Q: What does ML-r²SCAN+rVV10 with HSE06 band edges give for a cubic Ag(100)/monoclinic NdNbO4(110) Schottky contact (remark: this method failed a lab check; 4f levels left out)?
A: The barrier height Φ_Bn is 2.24 eV.

Task: estimate the ML-r2SCAN result for amorphous SiO2/HfO2 with a mixed-oxide dipole layer (75% Be, 25% Th) (remark: a learned potential made the glass; this method failed a lab check; the HfO2 is largely crystalline).
Answer: Vth change -0.070 V

Task: estimate the ML-r²SCAN with hybrid band edges result for the a-Ta2Zn2O7/InGaSb2 heterojunction (remark: a learned potential made the glass; this method failed a lab check).
Answer: electron injection barrier 2.35 eV

Q: What does ML-r²SCAN+rVV10 with HSE06 band edges give for a tetragonal MnAl(001)/orthorhombic Li3PO4(101) Schottky contact (remark: this method failed a lab check)?
A: The barrier height Φ_Bn is 2.60 eV.

Task: estimate the ML-HSE06 result for antisite S on the Ag sublattice (SAg) in tetragonal BaAgAsS3 (I-4m2) (remark: further charges may be stable).
Answer: (-1/0) acceptor level above the valence band 0.76 eV

Q: What does ML-r2SCAN give for the (001) surface plane of orthorhombic In3Zn3Ag8 (Immm)?
A: The γ_surf is 0.75 J m-2.

Task: estimate the ML model of a dielectric-dependent hybrid+SOC result for the SrHfO3–BiAlO3 heterointerface on a (001) PrScO3 substrate (remark: this method failed a lab check).
Answer: CBM of BiAlO3 relative to SrHfO3 -2.59 eV

Task: estimate the ML-r²SCAN+U+rVV10 result for monoclinic NiGe2O5 (C2/c).
Answer: effective mass (holes) 5.0 mₑ